Crystal & Symmetry & Method & States at the Fermi level [per eV per atom] \\
\hline
V$_4$Mo$_2$RuW & P2$_1$/m & ML-DFT (r2SCAN) & 0.490 \\
Mn$_2$Mg$_5$GeB$_2$ & P4/mbm & ML-DFT (r2SCAN) & 0.295 \\
OsNb$_3$Cu$_8$ & C2/m & ML-r2SCAN+rVV10 & 0.523 \\
HoMg$_2$Pt$_2$ & C2/m & ML-DFT (r2SCAN) & 0.376 \\
Yb2ZnIrO6 & C2/m & ML-DFT (r2SCAN) & 0.76 \\
Zr$_4$Hg$_2$Se & Fd$\bar{3}$m & ML-DFT (r2SCAN) & 0.647 \\
Y$_5$Mg$_6$ScAs$_8$ & P$\bar{3}$m1 & ML-DFT (r2SCAN) & 0.306 \\
Ga$_3$CP & Cmcm & ML-DFT (r2SCAN) & 0.138 \\
Sn$_2$FeMnGe$_2$ & Ibam & ML-DFT (r2SCAN) & 0.368 \\
Sc2Zr3TaC6 & C2/m & ML-DFT (r2SCAN) & 0.247 \\
SrCaPd$_2$Ga$_4$ & I4/mmm & ML-DFT (r2SCAN) & 0.424 \\
UNi2O2 & P-3m1 & ML-DFT (r2SCAN) & 0.559 \\